Calculated results with some random noise added

approximate HSE06 gives a Hf_Al substitution beside Hf at an Al site in wurtzite AlN in P63mc a fixed-charge binding energy for Hf_Al(0) + Hf_Al(+1) → Hf_Al–Hf_Al(+1) of 0.89 eV. approximate HSE06 gives Li on Zn's site next to a vacancy of Zn in wurtzite ZnO (remark: a level of Li_Zn(0) may be missing; Li_Zn probably holds its hole too weakly here) a binding energy in the neutral charge state of 0.61 eV. approximate HSE06 gives Ge on Zr's site next to a vacancy of O in monoclinic ZrO2 in P21/c a fixed-charge binding energy for Ge_Zr(0) + v_O(+2) → Ge_Zr–v_O(+2) of 1.07 eV. approximate HSE06 gives the nearest-neighbour pair of a single C atom replacing As and the Ga-on-As substitution in zinc-blende GaAs an equilibrium binding energy at mid-gap of -0.04 eV.